compound	space group	functional	log moment slope with log volume
NaBa2Cu3S5	C2/m	ML-r2SCAN	0.65